# Values estimated by a neural network for real and hypothetical materials (not calculations)

Rb2Si2S5 in C2/c, monoclinic
functional: ML-r2SCAN+rVV10
shear modulus: 8 GPa

monolayer HfS2 on Ir(111)
functional: ML-r2SCAN+rVV10
rigid work of separation: 1.4 J/m²

CaCu2SO in P3, trigonal, Cu vacancy diffusion, ion charge: 1, path: the easiest
functional: ML-HSE06 on a learned potential's paths
migration barrier: 0.2 eV

SrGe(AsO4)2 in C2/c, monoclinic
functional: ML-DFT (r2SCAN)
average linear thermal expansion coefficient at 300 K: 10 10⁻⁶/K